amorphous In22.1P8.5Hf5O64.4
functional: ML-r²SCAN+rVV10
remark: a learned potential made the glass
density (d): 6.16 g/cm3

Ta6FeN2 (Pbcn)
functional: ML-r2SCAN
plasma frequency: 2.33 eV